Neural-network predictions for real and hypothetical materials (not simulated directly).

- Hf4Nb2Zn6Fe3Pt (P1): ML-DFT (r2SCAN) Im ε_inter at ħω = 1.5 eV 30.1
- LaPd₂GaAs (P4/nmm, No. 129): ML-DFT (r2SCAN) Im ε_inter at ħω = 1.5 eV 13.7
- ScMn₂Ru₅C₂ (P4/mbm, No. 127): ML-DFT (r2SCAN) Im ε_inter at ħω = 1.5 eV 29.1
- SrLa5Cu3Ge9 (I4/m): ML-DFT (r2SCAN) Im ε_inter at ħω = 1.5 eV 21.0
- CrMo₂ (Fmmm, No. 69): ML-DFT (r2SCAN) Im ε_inter at ħω = 1.5 eV 36.4
- BaLaIn₂ (P4/mmm, No. 123): ML-DFT (r2SCAN) Im ε_inter at ħω = 1.5 eV 25.3
- Y₂In₂Ge₃ (C2/m, No. 12): ML-DFT (r2SCAN) Im ε_inter at ħω = 1.5 eV 28.0
- Cr₂Ni₉Sn (P4/mmm, No. 123): ML-DFT (r2SCAN) Im ε_inter at ħω = 1.5 eV 42.5
- Ru₂PrGa (I4/mmm, No. 139): ML-DFT (r2SCAN) Im ε_inter at ħω = 1.5 eV 23.5
- Y₃Pd₃N (Imm2, No. 44): ML-DFT (r2SCAN) Im ε_inter at ħω = 1.5 eV 17.8
- SrRuIr₂Si₄ (R3̄m, No. 166): ML-DFT (r2SCAN) Im ε_inter at ħω = 1.5 eV 13.9
- Bi₈Sb₃P₃S (R3̄m, No. 166): ML-DFT (r2SCAN) Im ε_inter at ħω = 1.5 eV 48.2
- Th2RhRu3As4 (P-4m2): ML-DFT (r2SCAN) Im ε_inter at ħω = 1.5 eV 19.1
- Bi₃Sb (Pmm2, No. 25): ML-r2SCAN+rVV10 Im ε_inter at ħω = 1.5 eV 58.2
- Ti5HfNi4 (C2221): ML-DFT (r2SCAN) Im ε_inter at ħω = 1.5 eV 25.5
- Pu₂RuPt₃Ge₄ (P4̄m2, No. 115): ML-DFT (r2SCAN) Im ε_inter at ħω = 1.5 eV 26.5
- SrLa2NbN4 (Cmcm): ML-DFT (r2SCAN) Im ε_inter at ħω = 1.5 eV 2.20
- La₅Mg₄Rh (P4/mmm, No. 123): ML-DFT (r2SCAN) Im ε_inter at ħω = 1.5 eV 22.7
- SrAg₂As₂ (P4/nmm, No. 129): ML-DFT (r2SCAN) Im ε_inter at ħω = 1.5 eV 5.15
- TmFeTl (P4/nmm): ML-DFT (r2SCAN) Im ε_inter at ħω = 1.5 eV 23.7
- La₃Rh₇P₄ (C2/m, No. 12): ML-DFT (r2SCAN) Im ε_inter at ħω = 1.5 eV 23.7
- SrMgSi₂AgOs (P4mm, No. 99): ML-DFT (r2SCAN) Im ε_inter at ħω = 1.5 eV 17.2
- Mg₆Zr₃Ga₄Ge₃Pd₂ (Cmcm, No. 63): ML-DFT (r2SCAN) Im ε_inter at ħω = 1.5 eV 25.5
- La₂Pt₄CaLi₃ (P4̄m2, No. 115): ML-r2SCAN+rVV10 Im ε_inter at ħω = 1.5 eV 18.0